Estimated by a model fitted to DFT

diamond cubic Si (Fd-3m), Ni_i interstitial beside substitutional Pt on the Si sublattice
functional: ML-predicted HSE06
stabilization energy of the pair in Pt_Si(-1) + Ni_i(0) → Pt_Si–Ni_i(-1): 0.55 eV

bulk 2H-WS2, nearest-neighbour pair of Ti on the W sublattice and Cu at an interstitial site
functional: estimated HSE06
binding energy (positive if they attract) (Ti_W(-2) + Cu_i(+1) → Ti_W–Cu_i(-1)): 1.26 eV

polar orthorhombic HfO2, Ni on Hf's site next to Te on O's site
functional: estimated HSE06
binding energy (positive if they attract) (Ni_Hf(-2) + Te_O(0) → Ni_Hf–Te_O(-2)): 1.39 eV

alpha-quartz SiO2 (P3221), Ga on O's site next to Ga on O's site
functional: estimated HSE06
fixed-charge binding energy for Ga_O(+1) + Ga_O(+1) → Ga_O–Ga_O(+2): 2.59 eV

α-Al2O3 (R-3c), Cl_O-Ge_Al complex
functional: ML-estimated HSE06
binding energy for all-neutral constituents: 3.87 eV

β-Ga2O3, interstitial F next to interstitial O
functional: ML-HSE06
pair binding energy (F_i(-1) + O_i(0) → F_i–O_i(-1)): 0.53 eV

beta-Si3N4 (P63/m), Al_Si-Be_i complex
functional: surrogate HSE06
reaction energy gain for Al_Si(-1) + Be_i(0) → Al_Si–Be_i(-1): 0.23 eV

zinc-blende GaAs (F-43m), nearest-neighbour pair of Si on the As sublattice and one F atom in place of a host As atom
functional: ML-predicted HSE06
binding energy (positive if they attract) (Fermi level at the conduction band's bottom): 0.13 eV

α-Ge, first-neighbour pair formed by Be at a site normally held by Ge and the F_i defect
functional: ML-HSE06
binding energy associated with Be_Ge(-2) + F_i(+1) → Be_Ge–F_i(-1): 1.25 eV